A fitted model's guesses for materials that may not exist (not first-principles results)

With ML-PBEsol, we obtain for the (0 0 1) face of Ce₂CrN₃ (Immm, No. 71) a work function of 2.33 eV. Calculations on the (0 0 1) face of Ta₂TiAg (P4/nmm, No. 129) with ML-PBEsol yield a work function of 4.06 eV. With ML-r²SCAN, we obtain for the (1 2 0) face of ScRe₂N₄ (Pnnm, No. 58) a work function of 4.84 eV. Calculations on the (1 1 0) face of Mg₆Al₂Cu₃Pd₉ (I4/mmm, No. 139) with ML-r²SCAN yield a work function of 4.27 eV.